Learned estimates of DFT results for real and hypothetical materials

| compound | symmetry | case | functional | result |
|---|---|---|---|---|
| orthorhombic HgCr$_2$S$_4$ | Pmmn | calculated at 300 K | ML-r2SCAN meta-GGA | isotopically pure κ$_{ph}$ 5.8 W/m·K |
| monoclinic RbHfAsS | P2$_1$/m | - | ML-r²SCAN+rVV10 | Tr(κ$_L$)/3 of the isotopically pure material at room temperature (BTE, r2SCAN functional) 3.5 W/m·K |